C16H16Si6O8 (space group Cmme)
functional: ML-r²SCAN+rVV10
distance to the next valence band: 0.001 eV